Machine-learning estimates, not calculations

| crystal | symmetry | case | method | binding energy (positive if they attract) (between neutral defects) [eV] |
|---|---|---|---|---|
| alpha-quartz SiO2 | P3221 | N on O's site next to Na on Si's site | ML-estimated HSE06 hybrid DFT | 3.61 |